Estimates, from a fitted model

Columns: ML-estimated characteristic Debye temperature [K]; ML-estimated atomic volume [Å^3]; ML-estimated Young's modulus [GPa]; ML-estimated melting point [kelvins]; ML-estimated bulk modulus [gigapascals]
CaP12Ru4, 584 15.2 236 1652 172
TiCu11Ce, 298 13.7 126 1212 120
rhombohedral Bi2Nb3 [#166], 194 22 98 1565 84
RuHO2, 518 8.4 182 1268 186
rhombohedral RbScTe2 [#166], 196 34 48.2 1452 31.6
Ni2MnP, 348 11.5 156 1323 164
Rh8Ta, 436 14.0 371 2173 270
tetragonal ZnAg2Ge0.7Sn0.3Se4 [#121], 196 25 45.8 1073 50
Bi2PtEu, 146 26 62 1258 65
Cu5Au8, 212 15.1 99 1270 166
Li2Nb2O7, 508 10.9 146 1331 107
PrBSTeO, 194 24 38.6 1199 34.4
FeBaPO4F2, 389 13.0 97 1195 72
hexagonal Yb0.19Ce0.81 [#194], 129 36 30.3 840 18.5
Ni2TbZnSb2, 280 18.9 115 1391 94
Hg15Ir2S15, 145 24 44.1 976 58